| compound | symmetry | theory | K/G |
|---|---|---|---|
| AsScSe | P213 | ML-DFT (r2SCAN) | 1.83 |
| Cu5ZnSn3 intermetallic | Fd-3m | ML-DFT (r2SCAN) | 3.21 |
| MnPd12Sn3 intermetallic | P4/mmm | ML-DFT (r2SCAN) | 3.12 |
| C3H9Br2Au | P21/c | ML-r2SCAN+rVV10 | 2.29 |
| LaPtFeH6 | P-31c | ML-DFT (r2SCAN) | 2.47 |
| tantalum carbide Ta3C2 | P-3m1 | ML-r2SCAN+rVV10 | 1.83 |
| Ir2Ag3Zn3 intermetallic | Pmmm | ML-DFT (r2SCAN) | 3.14 |
| RhPd4Zn | C2/m | ML-DFT (r2SCAN) | 3.11 |